Predictions of a model fitted to DFT for real and hypothetical materials (not first-principles results).

amorphous W0.4Hf0.32Te0.28Ox by ML-r²SCAN+rVV10 (remark: a learned potential made the glass) → energy of formation -2.39 eV atom⁻¹
rhombohedral N12Sc5Ta6 [R-3m] by ML-r2SCAN meta-GGA → bulk modulus B 280 GPa
triclinic AgBi2O10TaTe2 [P-1], (001) slab by ML-r2SCAN meta-GGA → IP 5.10 eV
amorphous B0.59Si0.37P0.04Ox by ML-r2SCAN meta-GGA (remark: a learned potential made the glass) → static dielectric constant ε_0 3.64